Surrogate-model predictions for known or invented materials

- LiCl (001) covered by CuAu (101): ML-r2SCAN+rVV10 (remark: this method failed a lab check) work of adhesion (lesser of the work of separation and twice the metal surface energy) 0.39 J/m2
- Ta$_2$O$_5$ (111) covered by Zn (0001): ML-r2SCAN+rVV10 (remark: this method failed a lab check) work of adhesion (lesser of the work of separation and twice the metal surface energy) 0.50 J/m2
- YAlO$_3$ (001) covered by Ru (0001): ML-r2SCAN+rVV10 (remark: this method failed a lab check) work of adhesion (lesser of the work of separation and twice the metal surface energy) 1.7 J/m2
- ScB$_2$ (10$\bar{1}$1) covered by Co (0001): ML-r2SCAN+rVV10 (remark: this method failed a lab check) work of adhesion (lesser of the work of separation and twice the metal surface energy) 3.7 J/m2
- Ca-ended CaZrO$_3$ (010) covered by TiN (001): ML-r2SCAN+rVV10 (remark: this method failed a lab check) work of adhesion (lesser of the work of separation and twice the metal surface energy) 1.1 J/m2
- NbSi$_2$ (11$\bar{2}$1) covered by Cu (111): ML-r2SCAN+rVV10 (remark: this method failed a lab check) work of adhesion (lesser of the work of separation and twice the metal surface energy) 3.2 J/m2
- corundum-type Ga$_2$O$_3$ (0001) covered by AgMg (110): ML-r2SCAN+rVV10 (remark: this method failed a lab check) work of adhesion (lesser of the work of separation and twice the metal surface energy) 1.7 J/m2
- B-ended VB$_2$ (0001) covered by TiN (001): ML-r2SCAN+rVV10 (remark: this method failed a lab check) work of adhesion (lesser of the work of separation and twice the metal surface energy) 2.3 J/m2